Surrogate-model predictions (not simulated directly).

ML-r2SCAN predicts that a (001)-oriented surface of Nb4TaB6 in Amm2, orthorhombic has a surface energy γ of 3.45 J/m².
ML-r2SCAN gives a (111)-oriented surface of Mn3Rh5 in Amm2, orthorhombic a surface energy γ of 2.20 J/m².
ML-r2SCAN+rVV10 predicts that the (20-1) surface of MnV2Te6 in C2/m has a surface energy γ of 0.22 J/m².
ML-r2SCAN gives the (01-18) surface of Ta2GeC in R3m a surface energy γ of 2.20 J/m².
ML-r2SCAN predicts that a (001)-oriented surface of Sr2VN3 in C2/c, monoclinic has a surface energy γ of 1.01 J/m².
ML-r2SCAN predicts that a (10-1)-oriented surface of La3Ag4Al7 in C2/m, monoclinic has a surface energy γ of 1.10 J/m².
ML-r2SCAN+rVV10 gives a (20-1)-oriented surface of Sr6Se5 in C2/m, monoclinic a surface energy γ of 0.56 J/m².
ML-r2SCAN predicts that a (100)-oriented surface of FrNaKAs in F-43m, cubic has a surface energy γ of 0.25 J/m².
ML-r2SCAN gives a (10-13)-oriented surface of CaZn2As2 in P-3m1, trigonal a surface energy γ of 0.59 J/m².
ML-PBEsol predicts that a (10-10)-oriented surface of Ti7B3 in P6_3/mcm, hexagonal has a surface energy γ of 2.46 J/m².
ML-r2SCAN gives a (110)-oriented surface of A15 Nb a surface energy γ of 2.33 J/m².
ML-r2SCAN gives a (131)-oriented surface of Sc5VC4 in C2/m, monoclinic a surface energy γ of 1.33 J/m².
ML-r2SCAN+U gives the (101) surface of La2RbFeO5 in C2/c a surface energy γ of 0.76 J/m².
ML-r2SCAN predicts that the (101) surface of MgSc2N3 in Pnma has a surface energy γ of 1.25 J/m².
ML-r2SCAN+rVV10 predicts that a (130)-oriented surface of CuIn15Sb8P8 in C2, monoclinic has a surface energy γ of 0.68 J/m².
ML-PBEsol predicts that a (001)-oriented surface of Ta4HgBi2 in I4/mmm, tetragonal has a surface energy γ of 0.20 J/m².
ML-r2SCAN gives a (0001)-oriented surface of PdPtAu in P3m1, trigonal a surface energy γ of 1.12 J/m².
ML-r2SCAN gives a (11-20)-oriented surface of RuBi6 in R-3, rhombohedral a surface energy γ of 0.36 J/m².
ML-r2SCAN+rVV10 gives a (10-1)-oriented surface of GaZrO4 in C2/m, monoclinic a surface energy γ of 0.94 J/m².
ML-r2SCAN+rVV10 predicts that the (010) surface of Ca2SnS4 in Pbam has a surface energy γ of 0.71 J/m².
ML-r2SCAN predicts that a (110)-oriented surface of Ag16InAl15S8Se24 in P1, triclinic has a surface energy γ of 0.45 J/m².
ML-r2SCAN gives a (001)-oriented surface of La2RuIrIn4 in Amm2, orthorhombic a surface energy γ of 0.99 J/m².
ML-r2SCAN+rVV10 predicts that a (114)-oriented surface of CsGa2SbSe2 in P-4m2, tetragonal has a surface energy γ of 0.45 J/m².
ML-r2SCAN predicts that a (113)-oriented surface of CeZnSiO in P4/nmm, tetragonal has a surface energy γ of 0.96 J/m².